Estimated by a model fitted to DFT

Calculations on Cmcm FeAl6(100) on F-43m ScNiBi(110) with ML-r2SCAN+rVV10 (remark: this method failed a lab check: work of separation) yield a work of separation of 2.23 J m-2.